Properties predicted by machine learning (not simulated directly)

| crystal | symmetry | method | result |
|---|---|---|---|
| CoSnTeS | I212121 | ML-GW (G0W0 from HSE06) | estimated least direct gap with spin-orbit coupling 0.94 eV |
| La2MgNi16 | R3m | ML-r2SCAN | density 8.34 g/cm³ |
| EuY3F12 | R3 | ML-r2SCAN | mean longitudinal polar phonon 50.3 meV |
| In4HfZn5 | P4/mmm | ML-r2SCAN | lowest plasmon 12.6 eV |